Learned estimates of DFT results for real and hypothetical materials

Calculations on a Cd antisite on the Ba site (Cd_Ba) in MgCdBa2Se4 [No. 121] (growth conditions most conducive to defect formation) with ML-r²SCAN+rVV10 with HSE06 band edges (remark: further charges may be stable) yield a defect formation energy E^f for a mid-gap Fermi level of 0.77 eV. With ML-G0W0 with spin-orbit coupling, we obtain for GeTa2O6 [No. 15] a predicted E_gap of 3.86 eV.